Estimated by a model fitted to DFT

Crystal, System, Functional, E_bind for neutral pair from neutral constituents (energy cost of separating the pair) [eV]
4H-silicon carbide, complex of a chlorine atom occupying a carbon lattice site and nitrogen at an interstitial site, ML-estimated DFT-HSE06, 2.24